Machine-learning estimates for possibly hypothetical materials (not first-principles results):

* (110)-oriented intermetallic YbTa5Ga3Ni2 surface (P-4m2, no. 115): an ML model of the study of adsorption in HSE06+D4 (starting from r2SCAN's structures) adsorption energy of H by HSE06+D4 -1.32 eV
* TaMnNbCu2O8 (P-4), (113) surface: an ML model of the study of adsorption in HSE06 (starting from r2SCAN's structures) adsorption energy of H by HSE06 -1.24 eV
* (210)-oriented intermetallic ZrAu4 surface (Pnma, no. 62): ML-r2SCAN meta-GGA adsorption energy of CH3 by r2SCAN 0.27 eV
* (010)-oriented AgGaNiS4Si surface (Pc, no. 7): ML-RPBE adsorption energy of H by RPBE 0.43 eV
* Ba3TiAgAs4 (barium titanium silver arsenide) (P-6m2, no. 187), (30-31) facet: ML-RPBE adsorption energy of COOH by RPBE -0.93 eV
* W3Cr3Ge2 (tungsten chromium germanide) (R32, no. 155), (10-11) facet: ML-RPBE adsorption energy of N by RPBE -1.52 eV
* AcOsSb3 (actinium osmium antimonide) (Pbcm, no. 57), (100) facet: ML-RPBE adsorption energy of C by RPBE 2.89 eV
* (100)-oriented intermetallic ErThCo surface (P2_1/m, no. 11): ML-RPBE adsorption energy of C by RPBE 1.82 eV
* NbVO5 (niobium vanadium oxide) (P4/nmm, no. 129), (001) facet: ML-r2SCAN meta-GGA adsorption energy of H by r2SCAN -0.54 eV
* (0001)-oriented AuInPd12SnTe surface (R-3m, no. 166): ML-RPBE adsorption energy of H by RPBE -0.39 eV
* S (sulfur) (P-4m2, no. 115), (111) facet: an ML model of the study of adsorption in HSE06 (starting from r2SCAN's structures) adsorption energy of H by HSE06 0.35 eV
* BaSrGe2N4 (Cmce), (010) surface: ML-r2SCAN meta-GGA adsorption energy of NH3 by r2SCAN -0.84 eV
* (10-11)-oriented intermetallic Ca2RuCu3 surface (R-3m, no. 166): an ML model of the study of adsorption in HSE06 (starting from r2SCAN+rVV10's structures) adsorption energy of C by HSE06 2.23 eV
* MnFeAs (manganese iron arsenide) (P6_3/mmc, no. 194), (10-10) facet: ML-RPBE adsorption energy of OH by RPBE -0.24 eV
* NbB6 (R-3m), (10-17) surface: ML-RPBE adsorption energy of H by RPBE -0.65 eV
* (010)-oriented intermetallic MgRu2Sn surface (Cmcm, no. 63): ML-r2SCAN meta-GGA adsorption energy of NH3 by r2SCAN -0.73 eV